Surrogate-model predictions

hexagonal Ru (0001) on a cubic ZrRu (110) substrate
functional: ML-r²SCAN+rVV10
work of separation: 4.7 J/m²

rhombohedral PdCoO2 (01-15) on a hexagonal WC (10-10) substrate
functional: ML-r²SCAN+rVV10
work of separation: 3.17 J/m²

tetragonal TaO2 (100) on a trigonal BaMg2P2 (0001) substrate
functional: ML-r²SCAN+rVV10
remark: this method failed a lab check: work of separation
work of separation: 0.81 J/m²

F-43m NiMnSb(100) on Fm-3m Ca(100)
functional: ML-r²SCAN+rVV10
work of separation: 2.35 J/m²